Surrogate-model predictions (not simulated directly):

Task: estimate the ML-r²SCAN result for Ba28Mn13Ga16Cu21 [P4/nmm].
Answer: formation energy per atom including spin-orbit coupling -0.23 eV per atom

Task: estimate the ML-r2SCAN+U result for Ag1 Bi1 Cu2 F8 [I422].
Answer: formation energy per atom including spin-orbit coupling -1.97 eV per atom

Task: estimate the ML-r²SCAN result for LaMg4Ga2 [P42/mnm].
Answer: formation energy per atom including spin-orbit coupling -0.33 eV per atom

Q: What does ML-r2SCAN+rVV10 give for La2BiSbTe2 [P-4m2]?
A: The formation energy per atom including spin-orbit coupling is -1.45 eV per atom.

Q: What does ML-r²SCAN give for B2 Hf2 Mo1 [P4/mbm]?
A: The formation energy per atom including spin-orbit coupling is -0.68 eV per atom.

Task: estimate the ML-r²SCAN result for BaSnSb2 [I4/mcm].
Answer: formation energy per atom including spin-orbit coupling -0.69 eV per atom

Task: estimate the ML-r²SCAN result for Fr4Pa3Hf4Te17 [C2/m].
Answer: formation energy per atom including spin-orbit coupling -1.09 eV per atom

Q: What does ML-r²SCAN give for Ag2 Pd2 Zn1 [I4/mmm]?
A: The formation energy per atom including spin-orbit coupling is -0.24 eV per atom.

Task: estimate the ML-r²SCAN result for Cu8 Sn4 Yb1 [I4/mmm].
Answer: formation energy per atom including spin-orbit coupling -0.08 eV per atom

Task: estimate the ML-r²SCAN result for Al2 Ga1 Ge15 Pd6 Pt3 [P3m1].
Answer: formation energy per atom including spin-orbit coupling -0.29 eV per atom

Task: estimate the ML-r²SCAN result for Nb1 Ni1 Pt5 [P4/mmm].
Answer: formation energy per atom including spin-orbit coupling -0.46 eV per atom

Q: What does ML-r²SCAN give for Ca1 Ga3 Se4 Te4 Tl2 U1 [P-1]?
A: The formation energy per atom including spin-orbit coupling is -0.83 eV per atom.